* UScO4 (R-3m, #166): ML-r2SCAN+U distance to the next valence band of its spin 1.704 eV
* MnCs4Cl6 (P4/mnc, #128): ML-r2SCAN+U+rVV10 distance to the next valence band of its spin 0.001 eV
* CaNi2Ta2O8 (C2/c, #15): ML-r2SCAN+U distance to the next valence band of its spin 0.005 eV
* Mo3Ag4USr2O16 (P-3m1, #164): ML-r2SCAN+U distance to the next valence band of its spin 0.005 eV
* Ni3O2F2 (P21/c): ML-DFT-r2SCAN distance to the next valence band of its spin 0.006 eV
* WBi7V2YO20 (P1, #1): ML-DFT-r2SCAN distance to the next valence band of its spin 0.038 eV
* URb2Cl5 (Pnma, #62): ML-r2SCAN+U distance to the next valence band of its spin 0.000 eV
* AsBiCr2O8 (F222, #22): ML-r2SCAN+U distance to the next valence band of its spin 0.150 eV
* ZrNi2F8 (I222, #23): ML-DFT-r2SCAN distance to the next valence band of its spin 0.013 eV
* MnNaO2 (P21/c, #14): ML-r2SCAN+U+rVV10 distance to the next valence band of its spin 0.016 eV
* brucite-type NiO2H2: ML-r2SCAN+U distance to the next valence band of its spin 0.030 eV
* Ni3Mn2TiP6O24 (P1, #1): ML-r2SCAN+U distance to the next valence band of its spin 0.035 eV